Na2ScAlS4 [P2/m]; ML-r²SCAN; vibrational free energy (298 K) 2 meV/atom